Compound, Symmetry, Functional, Shear modulus [GPa]
BaW₂O₇, I4/mmm, ML-DFT-r2SCAN, 60
UCoSn, P-62m, ML-DFT-r2SCAN, 50
Hf₄SiGeN₈, Fd3̄m, ML-DFT-r2SCAN, 150
Li₃Tl₄CuTe₈W₄S₈, Cm, ML-DFT-r2SCAN, 7
SmCo₂B₂C, I4/mmm, ML-DFT-PBEsol, 82
Zr4Ru7As6, Im-3m, ML-DFT-r2SCAN, 99
Ti₃Mn₈Ga, Cm, ML-DFT-r2SCAN, 77
YMg₂(BO₃)₂(OH), C2, ML-r²SCAN+rVV10, 56